Properties predicted by machine learning for known or invented materials (not calculations)

Crystal; Functional; Remark; E_c − E_F at the interface [eV]
R-3m HgIn(01-12) on P3121 AlPO4(0001); ML-r2SCAN+rVV10 with HSE06 band edges; this method failed a lab check; 3.33
MnAs(101̄0)/TiO₂(110) [P4₂/mnm] stack, fit 2; ML-r2SCAN+rVV10 with HSE06 band edges; this method failed a lab check; 0.49
I4/mcm W5Si3(110) on Fm-3m CaO(100), fit 2; ML-r2SCAN+rVV10 with HSE06 band edges; this method failed a lab check; 1.70
Pt₂Te₃(0001)/BaPdF₆(011̄2) [R3̄] stack; ML-r2SCAN+rVV10 with HSE06 band edges; this method failed a lab check; 0.59
P42/mnm MoO2(100) on I-42d ZnSnP2(110), fit 4; ML-r2SCAN+rVV10 with HSE06 band edges; this method failed a lab check; 1.04
CuAl₂(101)/rhombohedral Al₂O₃(011̄2) stack, fit 4; ML-r2SCAN+rVV10 with HSE06 band edges; this method failed a lab check; 3.32
PrCd(110)/SrS(100) stack, fit 2; ML-r2SCAN+rVV10 with HSE06 band edges; "this method failed a lab check; 4f levels left out"; 0.36
Ag₃Sn(001)/LaOBr(001) stack; ML-r2SCAN+rVV10 with HSE06 band edges; this method failed a lab check; 1.39
YH₂(111)/CdZnTe₂(100) [zincblende (110)] stack; ML-r2SCAN+rVV10 with HSE06 band edges; this method failed a lab check; 0.32
NbSb₂(201̄)/Mg₃Sb₂(0001) stack; ML-r2SCAN+rVV10 with HSE06 band edges; this method failed a lab check; 0.53
P63/mmc Tc(10-10) on Pna21 MgGeN2(010); ML-r2SCAN+rVV10 with HSE06 band edges; this method failed a lab check; 1.68
ZrSi₂(021)/CeO₂(110) stack; ML-r2SCAN+rVV10 with HSE06 band edges; this method failed a lab check; 0.64
NbP(001)/cubic CdSe(100) stack; ML-r2SCAN+rVV10 with HSE06 band edges; this method failed a lab check; 0.14
Fm-3m Al(111) on P213 ZrOS(110); ML-r2SCAN+rVV10 with HSE06 band edges; this method failed a lab check; 0.72
NdMg₂(100)/cubic CdS(110) stack; ML-r2SCAN+rVV10 with HSE06 band edges; "this method failed a lab check; 4f levels left out"; -0.04
ThP(100)/InN(101̄0) stack; ML-r2SCAN+rVV10 with HSE06 band edges; this method failed a lab check; -0.84